Approximate values: calculated results with some random noise added.

Our approximate HSE06 estimate of the pairing energy (positive means attraction) for neutral pair from neutral constituents for Sr incorporated on the Hf sublattice complexed with W incorporated on the Hf sublattice in monoclinic hafnium(IV) oxide (P21/c) (remark: the host may rearrange around Sr_Hf(0)) is about 4.71 eV.
Our approximate r²SCAN estimate of the E_rel (lowest found at r = 4.36 Å, q = +1, zero at the nearest pair) for As incorporated on the Si sublattice complexed with Ti incorporated on the Si sublattice in 4H-carborundum is -0.24 eV.
For reference, the approximate PBE0 pairing energy (positive means attraction) for Al_Zr^× + Ge_Zr^• ⇌ (Al_Zr–Ge_Zr)^• for Al incorporated on the Zr sublattice complexed with Ge incorporated on the Zr sublattice in monoclinic zirconium(IV) oxide (remark: the host may rearrange around Al_Zr–Ge_Zr(+1)) is 0.3 eV.
Based on approximate HSE06, the pairing energy (positive means attraction) for C_Ga^• + Sn_Ga^• ⇌ (C_Ga–Sn_Ga)^•• for C incorporated on the Ga sublattice complexed with Sn incorporated on the Ga sublattice in wurtzite gallium mononitride is estimated at -0.26 eV.
The approximate r²SCAN result for the segregation free energy at grain boundaries (ΔF_seg) of Cl in Cu at 650 K is about -1.0 eV.
